## Cmce Bi2TeO6(110) on Pnma Bi2S3(100)
ML-r2SCAN+rVV10 with HSE06 band edges results
VBM of the film relative to the substrate: -1.3 eV

## TiPt$_3$/GaP(001) Schottky junction
ML-r2SCAN with HSE06 band edges results
remark: this method failed a lab check
n-SBH: 1.2 eV

## orthorhombic Tm$_2$BeO$_4$ (space group Pnma, No. 62)
ML-PBE0 results
static dielectric constant ε$_0$: 12

## orthorhombic Ag$_{47}$SbS$_{24}$ (space group Amm2, No. 38)
ML-r²SCAN results
ΔH$_f$: -0.1 eV/atom